{"compound": "Li6O(AsO4)Cl", "space_group": "F-43m", "method": "ML-GW (G₀W₀@r2SCAN)", "predicted band gap [eV]": 7.7}
{"compound": "C₁₄H₁₁F₃N₄Pd₂", "space_group": "P1̄", "method": "ML-HSE06", "predicted band gap [eV]": 3.4}
{"compound": "AgBOSe", "space_group": "P21", "method": "ML-HSE06", "predicted band gap [eV]": 2.0}
{"compound": "K2PbUO6", "space_group": "Fm-3m", "method": "ML-HSE06", "predicted band gap [eV]": 3.1}
{"compound": "Sr3Ca21N16", "space_group": "Pnc2", "method": "ML-HSE06", "predicted band gap [eV]": 2.0}
{"compound": "CaNb2O6", "space_group": "Cmcm", "method": "ML-HSE06", "predicted band gap [eV]": 3.8}
{"compound": "Cs₄KI₃F₁₂", "space_group": "Im3̄m", "method": "ML-HSE06", "predicted band gap [eV]": 3.5}
{"compound": "LiMgTi₆Se₁₂", "space_group": "P3̄m1", "method": "ML-HSE06", "predicted band gap [eV]": 0.0}
{"compound": "Sr₂₄MoIr₇O₄₈", "space_group": "P1̄", "method": "ML-HSE06", "predicted band gap [eV]": 1.2}
{"compound": "HgCdS₂", "space_group": "I4̄2d", "method": "ML-GW (G₀W₀@r2SCAN)", "predicted band gap [eV]": 1.2}
{"compound": "TaSiNi₄Ge", "space_group": "P2₁/m", "method": "ML-HSE06", "predicted band gap [eV]": 0.0}
{"compound": "Mn₃Al₃Sb₆PtSe₂₀", "space_group": "R3̄m", "method": "ML-HSE06", "predicted band gap [eV]": 0.6}
{"compound": "Ge₂As₂O₇", "space_group": "P1̄", "method": "ML-HSE06", "predicted band gap [eV]": 5.3}
{"compound": "NdRuCuTe", "space_group": "F4̄3m", "method": "ML-HSE06", "remark": "4f levels left out", "predicted band gap [eV]": 0.1}
{"compound": "Al₁₆GaSb₉Se₁₂", "space_group": "Cm", "method": "ML-DD-r2SCANH", "predicted band gap [eV]": 2.1}
{"compound": "CoFe₃S₄", "space_group": "I4̄2m", "method": "ML-HSE06", "predicted band gap [eV]": 1.9}
{"compound": "YSH", "space_group": "P4/nmm", "method": "ML-DD-r2SCANH with spin-orbit coupling", "predicted band gap [eV]": 2.0}
{"compound": "CsK₃", "space_group": "P2₁/c", "method": "ML-HSE06", "predicted band gap [eV]": 0.0}
{"compound": "Rb2TiF6", "space_group": "C2/m", "method": "ML-HSE06", "predicted band gap [eV]": 7.0}
{"compound": "Mg₂CdS₃", "space_group": "C2/m", "method": "ML-HSE06", "predicted band gap [eV]": 2.8}
{"compound": "Al9Si2O16(DyO3)", "space_group": "Cm", "method": "ML-HSE06", "remark": "4f levels left out", "predicted band gap [eV]": 6.2}
{"compound": "K₃AgO₂", "space_group": "Ibam", "method": "ML-HSE06", "predicted band gap [eV]": 2.7}
{"compound": "Rb₃CaCe₂S₆", "space_group": "C2/m", "method": "ML-HSE06", "predicted band gap [eV]": 0.0}
{"compound": "Nb6Sb4O10F15", "space_group": "C2/c", "method": "ML-HSE06", "predicted band gap [eV]": 0.1}